According to ML-r2SCAN meta-GGA, tetragonal La$_4$Pd$_2$Au$_5$ (space group P$\bar{4}$) has a maximum plasma frequency of 3.14 eV.
At the ML-r2SCAN meta-GGA level, the (011) facet of orthorhombic barium diphosphate (space group Pnma) shows a scalar surface stress ½ Tr f (positive if tensile) of 0.08 N/m.
According to ML-r2SCAN meta-GGA, RbCl2F7 (space group P-1) has a phonon contribution to the Helmholtz free energy (T = 200 K) of 21.7 meV/atom.
According to ML-r2SCAN meta-GGA, tetragonal CaZn$_{21}$Cd$_7$Se$_{30}$ (space group I4$_1$/amd) has a characteristic Debye temperature Θ of 235 K.
At the ML-r2SCAN+rVV10 level, Cu$_3$Sn(100)/Sc$_4$C$_3$(100) shows an interface dipole Δ of 2.23 eV.
According to ML-r2SCAN meta-GGA, monoclinic Cu$_4$IrRh$_4$Au$_3$ (space group C2/m) has a hyperbolic bandwidth of 0.000 eV.
According to ML-r2SCAN meta-GGA, cubic BaFrAlWO$_6$ (space group F$\bar{4}$3m) has an energy separation ΔE to the next valence band of 0.005 eV.
According to ML-r2SCAN meta-GGA, tetragonal Ba$_6$ZrZn$_{11}$Ga$_6$Sn (space group P4/mmm) has a Poisson's ratio σ of 0.260.
According to ML-r2SCAN meta-GGA, trigonal Cs$_2$NaCrH$_6$ (space group P$\bar{3}$m1) has a predicted band-gap energy (incl. SOC) of 3.09 eV.
According to ML-r2SCAN+U, rhombohedral In$_2$AlCrO$_6$ (space group R3) has a m*$_h$,∥c of 4.8 m_e.
According to ML-r2SCAN shifted to the HSE06 gap, laurionite-type lead hydroxybromide has an index of refraction n for 589 nm light of 2.21.
According to ML-r2SCAN+rVV10, a neutral Te vacancy in SnTe (space group Pnma) has a change in total supercell magnetisation on introducing a vacancy of 0.000 μB.
According to ML-r2SCAN meta-GGA, monoclinic Sc$_2$Pd$_2$Ga$_3$ (space group C2/m) has a CIE L* of 77.4.
At the ML-r2SCAN meta-GGA level, monoclinic Ag$_5$Al$_2$ (space group C2/m) shows a solar absorptance of an opaque sample of 22.8 %.
At the ML-r2SCAN meta-GGA level, Y2Pd5Ga2Al (space group P4/mbm) shows an imaginary part of the interband dielectric function at 1 eV of 32.9.
At the ML-r2SCAN meta-GGA level, amorphous Fe79Ga21 (remark: a learned potential made the glass) shows an avg. bond length of 2.604 Å.